Rough figures, taken from calculations and perturbed at random.

For a vacancy on the Si sublattice complexed with a C-on-Si substitution (V_Si–C_Si) in zinc-blende SiGe (ordered alloy phase) (remark: C_Si–v_Si(-2) can rearrange into a lower defect; C_Si–v_Si can rearrange into a lower defect), the double acceptor level (2-/-) below Ec at the approximate DFT-HSE06 level of theory is about 0.42 eV.
For Pt migration by the vacancy mechanism in Nb (Im-3m, bcc, on Nb's site, paired with a vacancy of Nb), approximate DFT-r2SCAN gives the solute–vacancy binding energy Eb (Eb > 0 for attraction) as about 0.35 eV.
In this work, the bulk-to-site segregation energy for wide model 5 of the a-Ti0.50Si0.50/Si interface with C_Si in plane 4 (site 1, 4 Si in the first shell) at the approximate r2SCAN (VASP, relaxed, cutoff ev: 450) level is -0.28 eV.
Here the work of separation for barium metaniobate (010) [C2221] deposited on barium fluoride (110) [Fm-3m] is given by approximate r2SCAN+rVV10 as 1.47 J m⁻².
For the transition level (4+/5+) below Ec for a N-on-O substitution complexed with a La-on-Hf substitution (N_O–La_Hf) in monoclinic HfO2 (No. 14) (remark: La_Hf–N_O(+5) may not be converged; La_Hf–N_O(+4) may not be converged; the host may rearrange around La_Hf–N_O(+4)), the approximate DFT-HSE06 value is 5.3 eV.
The entry for diffusion of interstitial Fe in hexagonal BN (+1 charge state, unpaired electrons: 3) records the approximate DFT-r2SCAN migration barrier in the (0 0 1) plane as 0.21 eV.
Note on Ti migration by the interstitial mechanism in MgO (Fm-3m, rock-salt, charge +4) (remark: In r2SCAN another form that isn't compact lies up to 0.3 eV below the one that the barrier counts from): three-dimensional migration energy with approximate DFT-r2SCAN is 2.86 eV.
Question: For Mg migration by the interstitial mechanism in WSe2 (P63/mmc, bulk 2H, charge +2), what is the migration barrier in the (0 0 1) plane in approximate DFT-HSE06? Answer: 0.84 eV.
Q: What is the approximate DFT-r2SCAN three-dimensional migration energy for In migration by the vacancy mechanism in TiO2 (P42/mnm, rutile, on Ti's site, paired with a vacancy of Ti, charge -5) (remark: The guest and the vacancy have formal charges of one sign, so they may repel, and be kept together only by the definition)? A: 1.73 eV.
Next is H at an interstitial site complexed with a vacancy on the O sublattice (H_i–V_O) in wurtzite BeO, where approximate DFT-HSE06 puts the E_bind (Fermi energy at the valence band edge, > 0 is attractive) at about -1.2 eV.
When a Zr-on-Y substitution complexed with a Ca-on-Y substitution (Zr_Y–Ca_Y) in cubic Y2O3 (No. 206) is treated with approximate DFT-HSE06, the E_bind (neutral defects, > 0 is attractive) is about 5.45 eV.
If you need the energy barrier for migration along [1 0 0] for diffusion of interstitial Be in ordered ferroelectric HfZrO4 (+2 charge state), approximate DFT-r2SCAN gives 1.41 eV.
For diffusion of Al-site Y via Al vacancies in wurtzite AlN (-3 charge state), we find the approximate DFT-r2SCAN upper-bound estimate of the three-dimensional migration energy barrier to be about 3.20 eV.
The E_bind (Fermi energy at the conduction band edge, > 0 is attractive) for a Ca-on-Y substitution complexed with a Ca-on-Y substitution (Ca_Y–Ca_Y) in cubic Y2O3, according to approximate DFT-HSE06, is -0.59 eV.
With exchange and correlation described by approximate DFT-HSE06, the substitutional impurity energy in the third atomic plane of silicon, referenced to the principal interface site for Sb replacing Ge or Si at the interface between Ge and the Si(110) substrate (1.59×10¹⁴ cm⁻²) is about 0.0 eV.
System: As substituting for Si in plane 4 (site 1, 4 Si neighbors) at the a-Zr0.50Si0.50/Si interface, sample 2; functional: approximate r2SCAN (VASP, relaxed); bulk-to-site segregation energy: about -0.5 eV.
At the approximate r2SCAN+rVV10 level, the work of separation for cerium(111) on molybdenum monoboride (112) is 3.32 J m⁻².
The metastable triple acceptor level (3-/2-) below Ec obtained with approximate DFT-HSE06 for a native O interstitial complexed with a F-on-O substitution (O_i–F_O) in ferroelectric orthorhombic HfO2 (remark: the host may rearrange around F_O–O_i(-3)) is about 1.99 eV.
